Machine-learning estimates, not calculations

According to ML-HSE06, diffusion of carbon-site vanadium via carbon vacancies in SiC [P6_3mc, No. 186] (4H, singly negative) has a migration barrier of 4.54 eV.